Crystal  Symmetry  Method  Young's modulus E [GPa]
Ti3SbY  Cmcm  ML-r2SCAN  115